Machine-learning estimates, not calculations

| formula | functional | remark | interfacial work of separation [J/m²] |
|---|---|---|---|
| film of Be(0001) on Mo2C(110) (ζ-Fe2N type) | estimated r²SCAN+rVV10 | this method has passed no lab check, and failed one on pairs that react | 3.9 |
| SrMoO4(101)/Bi2O2Se(112) | estimated r²SCAN+rVV10 | - | 0.7 |
| Os(0001)/HfSe3(001) | estimated r²SCAN+rVV10 | this method failed a lab check: work of separation | 1.4 |
| NbRu(110)/CoSi(100) | estimated r²SCAN+rVV10 | - | 4.5 |
| Au(100)/Mo2C(111) | estimated r²SCAN+rVV10 | - | 3.2 |
| Al(100)/Cu2S(101) | estimated r²SCAN+rVV10 | this method failed a lab check: work of separation | 1.7 |
| Gd2BiO2(001)/Hf5Si3(10-10) | estimated r²SCAN+rVV10 | - | 2.8 |
| P4/nmm PbClF(001) on P4mm BaTiO3(110) | estimated r²SCAN+rVV10 | - | 0.6 |
| CuInO2(01-12)/CaMg2As2(10-11) | estimated r²SCAN+rVV10 | - | 0.9 |
| Sb(0001) on Si-ended Mo3Si(110) (A15 structure) | estimated r²SCAN+rVV10 | this method has passed no lab check, and failed one on pairs that react | 1.1 |
| RuAl(100)/AlSb(110) | estimated r²SCAN+rVV10 | this method failed a lab check: work of separation | 3.8 |
| film of Rh(001) on Cu2O(111) (cuprite type) | estimated r²SCAN+rVV10 | this method failed a lab check: a work of adhesion's change between two substrates | 2.6 |
| V3B2(100)/Cu2ZnGeS4(001) | estimated r²SCAN+rVV10 | this method failed a lab check: work of separation | 3.1 |
| MoO3(100)/rhombohedral LaAlO3(01-12) | estimated r²SCAN+rVV10 | - | 0.6 |
| Rh(111)/Co2FeSi(111) | estimated r²SCAN+rVV10 | - | 5 |
| Sc3InN(110)/cubic CuI(110) | estimated r²SCAN+rVV10 | this method failed a lab check: work of separation | 1.7 |
| BaBiO3(111)/RbO(001) | estimated r²SCAN+rVV10 | - | 0.5 |
| I41md NbAs(001) on Pm-3m CsHgF3(100) | estimated r²SCAN+rVV10 | this method failed a lab check: work of separation | 4.4 |
| WC(10-11)/Ga(100) | estimated r²SCAN+rVV10 | - | 3 |
| Ni(110)/Ni3Si(100) | estimated r²SCAN+rVV10 | - | 4.7 |
| Zr3O(0001)/Pt(111) | estimated r²SCAN+rVV10 | - | 5.8 |
| Tb(0001)/TiSi(001) | estimated r²SCAN+rVV10 | - | 3 |
| Ni5Ge3(100)/Pd13Te3(100) | estimated r²SCAN+rVV10 | - | 3.4 |
| TaGe2(10-10)/TaO2(100) | estimated r²SCAN+rVV10 | - | 1.3 |
| R-3m Sr3V2O8(0001) on R-3 CaPtF6(01-12) | estimated r²SCAN+rVV10 | - | 0.4 |
| FePt(100)/La2Hf2O7(110) | estimated r²SCAN+rVV10 | this method failed a lab check: work of separation | 1.1 |
| HgIn(10-14)/WC(10-11) | estimated r²SCAN+rVV10 | - | 2.3 |
| Nb5Se4(100)/Pt2Si(101) | estimated r²SCAN+rVV10 | - | 0.9 |
| Nb(100)/SrSn(001) | estimated r²SCAN+rVV10 | - | 2 |
| film of Cu3Au(111) on NbN(110) (rock salt type) | estimated r²SCAN+rVV10 | this method has passed no lab check, and failed one on pairs that react | 2.8 |
| P4/mmm FePt(001) on Fd-3m Fe3O4(100) | estimated r²SCAN+rVV10 | - | 3.4 |
| WSi2(001)/Rh(110) | estimated r²SCAN+rVV10 | - | 5.3 |